LiIn2AsS2 (space group I-4m2), (110) surface
functional: ML-r2SCAN+rVV10
ionisation energy: 5.59 eV